BeTe(100)/4H SiC(112̄0) interface by ML-r²SCAN+rVV10 -> d_min (film–substrate) 1.67 Å
VMnGeGa (P4mm) by ML-r²SCAN -> imaginary part of the interband dielectric function at 1.25 eV 28.3
VFeWO₇ (P2₁/c) by ML-r²SCAN+U+rVV10 -> average phonon frequency 394 cm⁻¹
HfPt₈Cu₂ (C2/m) by ML-r²SCAN -> bandwidth of hyperbolic dispersion 0.000 eV
BaCaLaBiO₆ (P1̄) by ML-r²SCAN -> atomization energy per atom 5.32 eV per atom
Pd₃AlGe₂ (P6/mmm) by ML-r²SCAN -> reflectance at the dip 52.6 %
NbIr6Bi (P4/mmm) by ML-r²SCAN -> imaginary part of the interband dielectric function at 1 eV 40.2
HgGa₄ (I4/mmm) by ML-r²SCAN -> average interband dielectric loss factor ε″ over the 800–2500 nm band 52.5